1. ramsayite (Na₂Ti₂Si₂O₉): ML-r²SCAN hole effective mass 5.8 m_e
2. CH3N5OCu in Cc: ML-r2SCAN+rVV10 hole effective mass 8.3 m_e
3. ScGa(PO₄)₂ in Pmc2₁, no. 26: ML-r2SCAN+U hole effective mass 4.7 m_e
4. Na2Al2HfS6 in C2/m: ML-r²SCAN hole effective mass 0.82 m_e